Calculated results with some random noise added

YF3 (Pnma), interstitial Cr atoms carrying total charge 0, orthorhombic, unpaired electrons: 4 by approximate r2SCAN => migration barrier (along [0 1 0]) 0.33 eV
monoclinic HfO2 (P21/c), nearest-neighbor pair of Si substituting for Hf and N substituting for O by approximate HSE06 (remark: some electrons of N_O–Si_Hf(-3) may be the host's own; some electrons of Si_Hf(-2) may be the host's own) => binding energy associated with N_O(-1) + Si_Hf(-2) → N_O–Si_Hf(-3) -0.88 eV
α-Al2O3, C on Al's site next to a vacancy of O by approximate HSE06 (remark: C_Al–v_O(-2) can rearrange into a lower defect; C_Al–v_O(-4) can rearrange into a lower defect; C_Al–v_O(-4) may not be converged; C_Al–v_O can rearrange into a lower defect; the host may rearrange around C_Al–v_O(-4)) => transition level for -2/-4 relative to the VBM 6.79 eV
rutile GeO2 (P42/mnm), Ga occupying one Ge site in the first coordination shell of one F atom in place of a host O atom by approximate HSE06 => binding energy of the pair in charge state 0 1.43 eV
MoS2, W in interstitial configuration carrying total charge 0, bulk 2H, unpaired electrons: 2 by approximate r2SCAN (remark: r2SCAN's barrier changed by +0.12 eV from the smaller supercell to the larger, so it may not be converged in the cell's size; In r2SCAN a form with the displaced host atom further from the guest, or the host further rearranged, lies up to 0.1 eV below the lowest compact form) => migration energy (within the (0 0 1) plane) 1.47 eV
zinc-blende GaAs, nearest-neighbour pair of Cu substituting for Ga and the Zn_Ga substitutional defect by approximate HSE06 => 0/-1 charge-state transition energy above the VBM 0.51 eV
Ge (Fd-3m), interstitial Cr diffusion, diamond-cubic, charge +1, unpaired electrons: 5 by approximate HSE06 => migration barrier (in all three dimensions) 0.46 eV
Hf0.5Zr0.5O2 in hafnia's polar orthorhombic form, with Hf and Zr in alternate (001) planes, single Y atom replacing Zr and substitutional C on the O site on neighbouring sites by approximate HSE06 (remark: C_O–Y_Zr(+5) has rearranged away from the named sites; C_O–Y_Zr(+5) may not be converged; the host may rearrange around C_O–Y_Zr(+3)) => +5/+3 charge-state transition energy above the VBM 3 eV
anatase TiO2, one Mg atom in place of a host Ti atom as a nearest neighbour of the Al_Ti substitutional defect by approximate HSE06 (remark: the host may rearrange around Al_Ti–Mg_Ti(0)) => binding energy for all-neutral constituents 1.18 eV
SiGe (F-43m), Mn migration by the interstitial mechanism, ordered zinc-blende, charge +1, unpaired electrons: 4 by approximate r2SCAN => hopping barrier for long-range diffusion (in all three dimensions) 0.01 eV
bixbyite Sc2O3, Cr in interstitial configuration [+3], unpaired electrons: 3 by approximate r2SCAN (remark: r2SCAN's barrier changed by -0.40 eV from the smaller supercell to the larger, so it may not be converged in the cell's size) => hopping barrier for long-range diffusion (in all three dimensions) 2.67 eV
cubic Y2O3 (Ia-3), Si on the Y site by approximate HSE06 (remark: some electrons of Si_Y(-2) may be the host's own) => -1/-2 charge-state transition energy above the VBM 5.66 eV
wurtzite GaN, In on Ga's site next to interstitial Ga by approximate HSE06 => binding energy (positive if they attract) (between neutral defects) 0.42 eV
bulk hexagonal BN, +1 state of mobile interstitial In by approximate r2SCAN => migration barrier (within the (0 0 1) plane) 0.41 eV
Ni, vacancy-mediated Ag_Ni (V_Ni partner), fcc by approximate r2SCAN => migration barrier (in all three dimensions) 1.74 eV
β-Si3N4, substitutional O on the N sublattice beside Ge in place of one Si atom by approximate HSE06 (remark: the host may rearrange around Ge_Si–O_N(-3); some electrons of Ge_Si–O_N(-3) may be the host's own; the host may rearrange around O_N(-1)) => charge-conserving binding energy for Ge_Si(-2) + O_N(-1) → Ge_Si–O_N(-3) 0.5 eV
monoclinic ZrO2, complex of aluminum replacing a zirconium atom and an Y_Zr substitution by approximate HSE06 => pair binding energy at total charge -2 -0.14 eV
zinc-blende CdTe (F-43m), As atom occupying a Te site by approximate HSE06 (remark: the host may rearrange around As_Te(+1)) => +1/-1 ionization level above the VBM -0.4 eV
diamond cubic Si, substitutional C on the Si sublattice next to an extra, interstitial Cl atom by approximate HSE06 => energy lowering upon pairing, C_Si(0) + Cl_i(+1) → C_Si–Cl_i(+1) 0.59 eV
zinc-blende GaP, O_P-V_Ga complex by approximate HSE06 (remark: v_Ga can rearrange into a lower defect) => complex binding energy, O_P(+1) + v_Ga(-2) → O_P–v_Ga(-1) 2.54 eV
AlN (P63mc), S interstitial [0], wurtzite by approximate HSE06 => migration enthalpy (in all three dimensions) 1.47 eV
C (Fd-3m), Al on C's site next to Mg on C's site by approximate HSE06 => binding energy associated with Al_C(-1) + Mg_C(+1) → Al_C–Mg_C(0) 3.98 eV
zinc-blende InP (F-43m), S_P-S_P complex by approximate HSE06 => binding energy when E_F lies at the conduction band's bottom -0.5 eV
4H-SiC, P atom occupying a Si site beside As in place of one Si atom by approximate HSE06 => reaction energy gain for As_Si(+1) + P_Si(+1) → As_Si–P_Si(+2) -0.52 eV
ZrSiO4 (I41/amd), vacancy-mediated Cl diffusion, zircon-type, on O's site, paired with a vacancy of O, charge +1 by approximate HSE06 (remark: At the highest saddle the closed shell isn't the lowest electronic state) => migration energy (in all three dimensions) 4.51 eV
LiTaO3, interstitial Au carrying total charge +1, rhombohedral by approximate r2SCAN (remark: The r2SCAN search in 80 sites also met a path whose top is at only about 1.3 eV) => diffusion barrier (within the (0 0 1) plane) 1.12 eV
2H-WS2 (P63/mmc), V_W-H_i complex by approximate HSE06 (remark: v_W(-3) may not be converged) => binding energy evaluated at the conduction band's bottom 2.13 eV
MgO (Fm-3m), nearest-neighbour configuration of Na at a site normally held by Mg and an empty O lattice site by approximate HSE06 => fixed-charge binding energy (q = -1) -0.15 eV
tetragonal rutile SnO2, Al_Sn-Ta_Sn complex by approximate HSE06 => binding energy of the neutral pair 2.49 eV
α-quartz SiO2, Mg on Si's site next to Mg on Si's site by approximate HSE06 (remark: Mg_Si–Mg_Si(-3) may not be converged; Mg_Si–Mg_Si can rearrange into a lower defect) => pair binding energy at total charge -3 -0.7 eV